Properties predicted by machine learning for real and hypothetical materials.

When Ga2 Gd1 Os2 (space group No. 139) is calculated with ML-r²SCAN, the longitudinal sound speed is 4.1 km/s.

When Fe1 Li2 S4 Sc1 (space group No. 4) is calculated with ML-r2SCAN shifted to the HSE06 gap, the onset of direct absorption at 1 per μm is 2.4 eV.